Estimated by a model fitted to DFT

When Si on Hf's site next to interstitial Mn in polar orthorhombic HfO2 is calculated with surrogate HSE06 (remark: shallow levels aren't counted), the +4/+3 ionization level above the VBM is 1.6 eV. We ran ML-HSE06 on P on Si's site next to a vacancy of C in 4H-SiC and found that its binding energy for P_Si(+1) + v_C(+2) → P_Si–v_C(+3) is -0.62 eV.